Surrogate-model predictions

ZnTe (space group F-43m), F on Te's site next to interstitial H | estimated DFT-HSE06 | binding energy (positive if they attract) (between neutral defects) 3.24 eV
diamond cubic Si (space group Fd-3m), Ga on Si's site next to P on Si's site | ML-predicted DFT-HSE06 | binding energy (positive if they attract) (Fermi level at mid-gap) 0.78 eV
rutile TiO2 (space group P42/mnm), C on Ti's site next to Mo on Ti's site | ML-predicted DFT-HSE06 | binding energy (positive if they attract) (between neutral defects) 0.34 eV
m-hafnium oxide, complex formed by a Fe-on-Hf substitution and a Ti-on-Hf substitution | surrogate DFT-HSE06 | binding energy (positive if they attract) (Fe_Hf(0) + Ti_Hf(0) → Fe_Hf–Ti_Hf(0)) 0.11 eV